Approximate values: calculated results with some random noise added.

Next is As on Si's site next to a vacancy of Ge in zinc-blende SiGe (F-43m, an ordered alloy) (remark: As_Si–v_Ge(-2) can rearrange into a lower defect; v_Ge(-3) can rearrange into a lower defect), where approximate HSE06 hybrid DFT puts the binding energy (positive if they attract) (Fermi level at the conduction band's bottom) at about 1.98 eV.
Approximate HSE06 hybrid DFT binding energy (positive if they attract) (C_Al(+1) + C_O(-1) → C_Al–C_O(0)) for the C_Al–C_O complex in alpha-alumina (remark: a level of C_Al–C_O may be missing): about 4.6 eV.
Q: What is the approximate HSE06 hybrid DFT binding energy (positive if they attract) (C_Ge(0) + Li_i(+1) → C_Ge–Li_i(+1)) for the C_Ge–Li_i complex in germanium-I? A: about -0.5 eV.
For the N_Si–V_Si complex in diamond cubic silicon (Fd-3m), the approximate r2SCAN meta-GGA binding energy (positive if they attract) (N_Si(0) + v_Si(0) → N_Si–v_Si(0)) is 2.49 eV.
If you need the binding energy (positive if they attract) (N_O(+1) + W_Hf(+2) → N_O–W_Hf(+3)) for the N_O–W_Hf complex in ordered Hf0.5Zr0.5O2 (Pc, modeled as an ordered alloy) (remark: a level of N_O–W_Hf may be missing), approximate HSE06 hybrid DFT gives about 0.6 eV.
The value we adopt for the approximate PBE0 binding energy (positive if they attract) (Cl_O(-1) + Hf_Zr(0) → Cl_O–Hf_Zr(-1)) of the Cl_O–Hf_Zr complex in monoclinic zirconia is 0.18 eV.
Note on the F_O–N_O complex in theta-alumina: binding energy (positive if they attract) (F_O(+1) + N_O(+1) → F_O–N_O(+2)) with approximate HSE06 hybrid DFT is -0.51 eV.
In approximate r2SCAN meta-GGA, the binding energy (positive if they attract) (F_O(+1) + Sr_Hf(-2) → F_O–Sr_Hf(-1)) associated with the F_O–Sr_Hf complex in hafnium oxide (Pca21) is 0.96 eV.
The approximate r2SCAN meta-GGA prediction for the binding energy (positive if they attract) (v_S(-1) + H_i(0) → v_S–H_i(-1)) of the V_S–H_i complex in molybdenite (molybdenum disulfide) (P63/mmc) is about 1.98 eV.
At the approximate HSE06 hybrid DFT level, the binding energy (positive if they attract) (H_i(-1) + H_i(+1) → H_i–H_i(0)) for interstitial H next to interstitial H in ZnTe (F-43m) is about 2.68 eV.
